An isolated Si impurity in hexagonal zirconium (P6/mmm) was studied in ML-r²SCAN, where its enthalpy of solution from the pure element equals -0.95 eV.